Machine-learning estimates, not calculations

At the ML-predicted HSE06 level, Ga substituting for Si next to a Sc atom occupying a Si site in low quartz (SiO2) (remark: shallow levels aren't counted) shows a ε(0/-1) referenced to the valence band edge of 1.52 eV. According to ML-HSE06, the As monovacancy adjacent to the Sn_Al substitutional defect in zinc-blende AlAs (space group F-43m) has a Fermi-level-dependent binding energy at mid-gap of 0.78 eV. At the ML-predicted HSE06 level, Ag substituting for Al paired with an empty O lattice site at nearest-neighbour distance in rhombohedral LaAlO3 shows a pair binding energy (Ag_Al(-2) + v_O(+1) → Ag_Al–v_O(-1)) of 1.17 eV. According to ML-predicted HSE06, the P_Ga-Se_O pair in InGaZnO4 (space group P2/m) (an ordered alloy) has a binding energy (positive if they attract) (between neutral defects) of 0.41 eV. According to surrogate HSE06, a complex of Cl on the N sublattice and one Cl atom in place of a host N atom at nearest-neighbour separation in wurtzite GaN has a binding energy (positive if they attract) (Fermi level at the valence band's top) of -1.54 eV. According to ML-estimated r2SCAN, mobile interstitial Cr in charge state +1 in HfO2 (space group Pca21) (polar orthorhombic) has a hopping barrier for long-range diffusion of 2.63 eV. At the ML-HSE06 level, C at an O site paired with a F atom at an interstitial site in tetragonal rutile SnO2 shows a pair binding energy for a Fermi level at the valence band's top of -0.55 eV. According to surrogate HSE06, C on O's site next to interstitial Fe in alpha-Al2O3 (remark: shallow levels aren't counted) has a E(-1/-2) − E_VBM of 6.23 eV.